1. gallium tantalate (GaTaO4) (P2/c): ML-r²SCAN electron-polaron mass m_pol 1.6 m_e
2. Pd3Ir5Sc8Ba2 (I4/mmm): ML-PBEsol D(EF) 0.47 per eV per atom
3. BiK2Se3 (Pnn2): ML-r²SCAN maximum thickness-mode electromechanical coupling coefficient k_t² 2.1 %
4. CdCo3P4O14 (P21/c): ML-r2SCAN+U net magnetic moment μ 0.00 μB/atom
5. Li2Nb4O19Te4 (P-1): ML-r2SCAN + SOC VB spin-splitting coefficient α 0.000 eV Å
6. ZnSO3 (Ama2): ML-r²SCAN hole density-of-states effective mass 5 m_e
7. Cu2GdKF8 (I422): ML-r²SCAN spacing of the two lowest conduction bands in the spin channel of the CBM 0.0 eV
8. SnZn2Au4Cu (P4/mmm): ML-r²SCAN C13 119 GPa
9. Tb3Lu9Nb3SbO28 (P-1): ML-r²SCAN vibrational free energy at 50 K 62 meV per atom
10. I4/mmm In(101) on Im-3m Nb(111): ML-r2SCAN+rVV10 ΔΦ (In relative to Nb) 0.2 eV
11. Ba3As2O6 (C2/m): ML-r2SCAN shifted to the HSE06 gap refractive index n (λ → ∞) 1.9
12. Nb3As (Pm-3n): ML-r²SCAN figure of merit ρ0λ 29 ×10⁻¹⁶ Ω m²
13. GaIrFe6 (P-6): ML-r²SCAN minimum Drude plasma frequency over polarization directions 4.1 eV
14. CoY2S4 (I422): ML-r2SCAN shifted to the HSE06 gap threshold energy for direct absorption of 1 per micrometer 2.5 eV
15. orthorhombic distrontium silicide (100)/rhombohedral ZnPdF6(0001) junction: ML-r2SCAN+rVV10 interface dipole Δ -4.5 eV
16. Al2AgCa5 (I4/mcm): ML-r²SCAN volume per atom 31 A^3/atom